Q: What does ML-r2SCAN+SOC give for BaAlH5 [Pbcm]?
A: The conduction band spin splitting parameter α_c is 0.000 eV Å.

Task: estimate the ML-r2SCAN+SOC result for Rb3CsAg2As2 [Pm].
Answer: conduction band spin splitting parameter α_c 0.101 eV Å

Task: estimate the ML-r2SCAN+SOC result for Lu2SiO5 [C2/c].
Answer: conduction band spin splitting parameter α_c 0.000 eV Å

Task: estimate the ML-r2SCAN+SOC result for LiK2F3 [Pnma].
Answer: conduction band spin splitting parameter α_c 0.000 eV Å

Task: estimate the ML-r2SCAN+SOC result for CaMg4Te5 [I-4].
Answer: conduction band spin splitting parameter α_c 0.078 eV Å

Task: estimate the ML-r2SCAN+SOC result for Mn10H12N2O11Te2U [P-1].
Answer: conduction band spin splitting parameter α_c 0.000 eV Å

Task: estimate the ML-r2SCAN+SOC result for Rb4InBr5 [C2/m].
Answer: conduction band spin splitting parameter α_c 0.000 eV Å

Task: estimate the ML-r2SCAN+SOC result for Zr2O(VO4)2 [Cmce].
Answer: conduction band spin splitting parameter α_c 0.000 eV Å

Task: estimate the ML-r2SCAN+SOC result for Sm4Tl3As3W3S18O8 [Pm].
Answer: conduction band spin splitting parameter α_c 0.093 eV Å

Q: What does ML-r2SCAN+SOC give for Ac(CN2)Cl [P21/m]?
A: The conduction band spin splitting parameter α_c is 0.000 eV Å.

Q: What does ML-r2SCAN+SOC give for TiPoO4 [P2/c]?
A: The conduction band spin splitting parameter α_c is 0.000 eV Å.

Task: estimate the ML-r2SCAN+SOC result for Li2PuN2 [P-3m1].
Answer: conduction band spin splitting parameter α_c 0.000 eV Å

Q: What does ML-r2SCAN+SOC give for BaBrF [P4/nmm]?
A: The conduction band spin splitting parameter α_c is 0.000 eV Å.

Q: What does ML-r2SCAN+SOC give for BaSO4 [I-4]?
A: The conduction band spin splitting parameter α_c is 0.063 eV Å.

Task: estimate the ML-r2SCAN+SOC result for HgV2O6 [P-1].
Answer: conduction band spin splitting parameter α_c 0.000 eV Å

Q: What does ML-r2SCAN+SOC give for Rb2PrYZn2Cd6Te12 [Ibam]?
A: The conduction band spin splitting parameter α_c is 0.000 eV Å.